Estimated by a model fitted to DFT

crystal, case, method, E_b for C_Al[-1] + F_i[-1] -> (C_Al–F_i)[-2] (energy released on pairing) [eV]
theta-aluminum(III) oxide, defect pair of carbon substituting for aluminum and interstitial fluorine (C_Al–F_i), surrogate HSE06, 0.39